the N-terminated diamond(110)–ScPd₃ interface was studied in ML-r2SCAN, where its specific interfacial energy equals 5.01 J m⁻².